Rough figures, taken from calculations and perturbed at random

- Ge, S_Ge-Sb_Ge complex: approximate HSE binding energy (positive if they attract) (S_Ge(0) + Sb_Ge(+1) → S_Ge–Sb_Ge(+1)) 1.13 eV
- C (Fd-3m), P on C's site next to Sn on C's site: approximate HSE (remark: P_C–Sn_C(-1) may not be converged) binding energy (positive if they attract) (P_C(0) + Sn_C(0) + e⁻ → P_C–Sn_C(-1)) -1.35 eV
- monoclinic HfO2 (P2_1/c), S_O-Li_i complex: approximate HSE (remark: a level of S_O–Li_i may be missing) binding energy (positive if they attract) (S_O(0) + Li_i(+1) → S_O–Li_i(+1)) 0.31 eV
- monoclinic ZrO2 (P21/c), Ga on Zr's site next to a vacancy of O: approximate HSE binding energy (positive if they attract) (between neutral defects) 3.79 eV
- monoclinic Ga2O3, F_O-In_Ga complex: approximate HSE binding energy (positive if they attract) (Fermi level at the conduction band's bottom) 0.23 eV
- rhombohedral LaAlO3 (R-3c), Hf on Al's site next to a vacancy of O: approximate HSE binding energy (positive if they attract) (Fermi level at the valence band's top) -0.73 eV
- Si, Bi_Si-Se_Si complex: approximate HSE binding energy (positive if they attract) (Fermi level at the valence band's top) -0.11 eV
- CaF2 (Fm-3m), Na on Ca's site next to interstitial F: approximate HSE binding energy (positive if they attract) (Na_Ca(-1) + F_i(-1) → Na_Ca–F_i(-2)) 0 eV